Properties predicted by machine learning:

Compound, Space group, System, Method, Remark, Result
Li4US4, C2/m, "(20-1) surface, from the bulk band edges", ML-r2SCAN+rVV10, -, VBM depth below vacuum 4.16 eV
SrBeO2, P3121, -, ML-HSE06, -, predicted bandgap 6.15 eV
ZnHf4N3, "P6_3/mmc, No. 194", -, ML-r2SCAN, -, bulk modulus K 200 GPa
"a-Hf–Al–O–N (29.7 at.% Hf, 9.9 at.% Al, 32.6 at.% O and 27.8 at.% N)", -, -, ML-r2SCAN+rVV10, a learned potential made the glass, elastic modulus (E) 168 GPa
amorphous Ge13Sb11Te53Se23, -, -, ML-r2SCAN+D3, a learned potential made the glass, energy of formation per atom -0.01 eV/atom
YIn7O12, R-3, -, ML-r2SCAN, -, "lattice contribution to the thermal conductivity at 300 K (directional average, single isotope per element, r2SCAN + BTE) 9.5 W m-1 K-1"
"a-Si–Te–Ba–O (17.5 at.% Si, 12.6 at.% Te, 4.9 at.% Ba and 65 at.% O)", -, -, ML-r2SCAN+rVV10, a learned potential made the glass, ΔE_form -2.32 eV/atom
6H-B phase of Ba3NiSb2O9, -, -, ML-r2SCAN+U, -, predicted bandgap 2.56 eV
cubic thulium sesquioxide, -, -, ML-r2SCAN, without LO-TO splitting, highest Γ-point phonon frequency 610 cm-1
TmMoO4Br(001) surface, "C2/m, No. 12", -, ML-r2SCAN, -, ΔE_O* (r2SCAN) 3.01 eV
YGaAs2, "Pna2_1, No. 33", -, ML-r2SCAN, -, predicted bandgap 0.64 eV
Cd4TeSeS2, I-4, -, ML-r2SCAN+rVV10, -, predicted bandgap 1.16 eV
FeTaSe3, P21/m, "neutral Se vacancy, Se-rich", ML-r2SCAN+rVV10, -, E_form 2.79 eV
VFrO3, "P6_3/mmc, No. 194", -, ML-r2SCAN, without LO-TO splitting, highest Γ-point phonon frequency 871 cm-1
Ama2 Sr2GeSe4(010) on P63/mmc MoO2(0001), -, -, ML-r2SCAN+rVV10 with HSE06 band edges, -, barrier height for holes going from the film to the substrate 0.96 eV
La3Cu2Mn3, "P-62m, No. 189", -, ML-r2SCAN, -, shear modulus μ 19.6 GPa
TlSc3(BO3)4, P-1, -, ML-r2SCANh, -, high-frequency dielectric constant ε_∞ 3.74
AgPS, "Pnma, No. 62", point defect O_{i}, "an ML model of the study of a defect (r2SCAN, against HSE06's band edges)", further charges may be stable, ΔE_f of the defect at midgap under optimal growth conditions for its formation 1.41 eV
Sr3Ge2B6O16, "P-1, No. 2", -, ML-r2SCAN, -, static dielectric constant ε_0 8.0
Na4In2Bi2Te7Se, Pnma, (210) surface, ML-r2SCAN, -, specific surface energy 0.25 J m-2
La2AlTe, "Cmcm, No. 63", "neutral point defect V_{Al}, Al-rich regime", ML-r2SCAN+rVV10, -, E_form 2.08 eV
Y5Co2Au2, Cmce, (100) surface, ML-r2SCAN, -, ΔE_H* (r2SCAN) -0.82 eV
Ca2InZn9, "P4/mmm, No. 123", -, ML-r2SCAN, -, formation energy -0.15 eV/atom
ordered Ba0.75Sr0.25Zn, "P4/mmm, No. 123", -, ML-r2SCAN, -, shear modulus μ 16.1 GPa
β-wolfram, -, dilute limit of Sn doping, ML-r2SCAN, -, ΔH_sol (elemental solute reference) 1.64 eV
fluorite-type PrH2(110)/cubic BN(110), -, -, ML-r2SCAN+rVV10 with HSE06 band edges, this method failed a lab check; 4f levels left out, electron barrier height 1.80 eV
HgPbP14, "Pnma, No. 62", "point defect O_{P}, defect formation energy minimized over growth conditions", ML-r2SCAN with HSE06 band edges, further charges may be stable, formation energy for E_F in the middle of the band gap 1.51 eV
CuTaO3(110) surface, "C2/m, No. 12", from the bulk band edges, ML-r2SCAN, -, VBM depth below vacuum 6.01 eV
Si4Ru4O13, "R-3, No. 148", -, ML-r2SCAN, -, predicted bandgap 0.17 eV
Ca0.5Ba0.5HfO3/Ag0.5K0.5TaO3 interface grown on K0.5Ag0.5TaO3(001), -, -, an ML model of a dielectric-dependent hybrid+SOC, this method failed a lab check, barrier height for electrons going from the first layer to the second layer -1.88 eV
Zn15PdTe15, Pmn21, -, ML-r2SCAN, -, electron band mass 0.71 m_e
fcc aluminium, -, dilute limit of Hf doping, ML-r2SCAN, -, ΔH_sol (elemental solute reference) -1.09 eV